Surrogate-model predictions

NbGe2(10-10) on an AgSbF6(110) substrate
functional: surrogate r2SCAN+rVV10
remark: this method failed a lab check: work of separation
work of interfacial separation: 2.12 J/m2

Im-3m Cs(100) on Pm-3m Pd3Sn(100)
functional: surrogate r2SCAN+rVV10
work of interfacial separation: 1.45 J/m2

F-43m InP(110) on P63mc CdS(11-20)
functional: surrogate r2SCAN+rVV10
work of interfacial separation: 0.58 J/m2

Ta3Al2C(100) on a Ca4As2O(001) substrate
functional: surrogate r2SCAN+rVV10
remark: this method failed a lab check: work of separation
work of interfacial separation: 1.58 J/m2

Fddd TiGe2(010) on F-43m AlP(111)A
functional: surrogate r2SCAN+rVV10
remark: this method failed a lab check: work of separation
work of interfacial separation: 1.47 J/m2

La(001) on K-ended KMgF3(001) (cubic perovskite structure)
functional: surrogate r2SCAN+rVV10
remark: this method failed a lab check: a work of adhesion's change between two substrates
work of separation (WoS): 0.41 J/m2

CoSn2(101) on a BaH2(100) substrate
functional: surrogate r2SCAN+rVV10
remark: this method failed a lab check: work of separation
work of interfacial separation: 0.95 J/m2

P-3m1 Sc2C(10-10) on F-43m SiGe(110)
functional: surrogate r2SCAN+rVV10
remark: this method failed a lab check: work of separation
work of interfacial separation: 3.18 J/m2